ML estimates for known or invented materials:

We ran ML-r2SCAN on the (112) surface of LaCo5Zn7 [Imm2] and found that its surface energy is 1.43 J m-2.

When the (10-11) surface plane of rhombohedral Ge2 Se2 Zn3 [R-3m, #166] is calculated with ML-r2SCAN+rVV10, the surface energy is 0.60 J m-2.